Rough figures, taken from calculations and perturbed at random

| Formula | Space group | Case | Functional | Ε(0/-2) above the valence band maximum [eV] |
|---|---|---|---|---|
| θ-Al2O3 | C2/m | complex of magnesium replacing an aluminum atom and silicon substituting for aluminum | approximate HSE06 | 6.52 |